Calculated results with some random noise added

compound  space group  system  theory  remark  result
α-quartz SiO2  -  complex of C on the O site and Hf on the Si site  approximate HSE06  C_O–Hf_Si(+1) may not be converged; the host may rearrange around C_O–Hf_Si(+1)  binding energy of the complex formed via C_O(+1) + Hf_Si(0) → C_O–Hf_Si(+1) 0.67 eV
ZrSiO4  I41/amd  interstitial Pt, q = 0, zircon-type  approximate r2SCAN  -  long-range migration barrier (along [0 0 1]) 1.11 eV
β-Si3N4  -  interstitial O atom as a nearest neighbour of C substituting for Si  approximate HSE06  C_Si–O_i(0) can rearrange into a lower defect; C_Si–O_i can rearrange into a lower defect  0/-2 charge-state transition energy above the VBM 3.21 eV
monoclinic HfO2  -  nearest-neighbor pair of a Hf vacancy and S on the O site  approximate HSE06  S_O–v_Hf(0) can rearrange into a lower defect; S_O–v_Hf can rearrange into a lower defect; the host may rearrange around v_Hf(0)  charge-neutral pair binding energy 7.07 eV
hafnon (HfSiO4)  -  first-neighbour pair formed by the H_i defect and the B_Si substitutional defect  approximate HSE06  -  binding energy with pair and constituents neutral 5.74 eV
4H-SiC  P63mc  Al on Si's site next to vanadium (V, which isn't a vacancy) on Si's site  approximate HSE06  -  pairing energy (isolated defects minus complex) for neutral pair from neutral constituents 1.29 eV
α-Al2O3  R-3c  nearest-neighbor pair of a vacant O site and F at an O site  approximate HSE06  F_O–v_O(-2) has rearranged away from the named sites  equilibrium binding energy at the conduction band's bottom 0.69 eV
In2O3  -  In-site Zn with an adjacent In vacancy [-4], bixbyite  approximate HSE06  The guest and the vacancy have formal charges of one sign, so they may repel, and be kept together only by the definition  migration barrier (in all three dimensions) 2.22 eV